Al$_{2}$PAs (space group P$\bar{4}$m2, #115); ML-r²SCAN+rVV10; predicted least direct gap with spin-orbit coupling: 1.56 eV
Rh$_{2}$Se$_{3}$ (space group R$\bar{3}$c, #167); ML-HSE; predicted least direct gap with spin-orbit coupling: 0.73 eV